| Compound | Symmetry | Method | Static dielectric constant ε_0 |
|---|---|---|---|
| Li2Nb2OSF8 | P4/n | ML-r²SCANh | 5.97 |
| KRaSiC3N3O7 | P21/m | ML-r²SCAN | 6.09 |
| Sr2SiS4 | P2_1 | ML-r²SCANh | 11.6 |
| HfAl4In4Sn3O20 | P3 | ML-r²SCAN | 13.8 |
| Ni3IrO6 | R-3 | ML-r²SCAN, with HSE06's ε∞ | 18.0 |
| Ga2AsCrO6 | R3 | ML-r²SCAN+U and HSE06 | 16.2 |
| Na2AlTaO5 | Pnma | ML-r²SCAN | 17.4 |
| Am2W4O15 | P-1 | ML-r²SCAN+U+rVV10, with HSE06's ε∞ | 13.9 |
| Rb3V2F9 | C2 | ML-r²SCAN+U and HSE06 | 6.6 |
| MgBeSe2 | Pmc2_1 | ML-r²SCAN | 7.5 |
| In2Cu(SO4)2(TeO3)2 | P-1 | ML-r²SCAN and HSE06 | 8.9 |
| CsSmSiS4 | P2_12_12_1 | ML-r²SCAN+rVV10 | 9.1 |
| KCuF3 | Pm-3m | ML-r²SCAN+U and HSE06 | 7.0 |
| K2LiInP2 | Ibam | ML-HSE | 11.6 |
| CsNbS5 | P2_1/c | ML-r²SCAN and r²SCAN+rVV10 | 8.5 |
| C15H17NO3 | P2_1 | ML-r²SCAN and r²SCAN+rVV10 | 3.68 |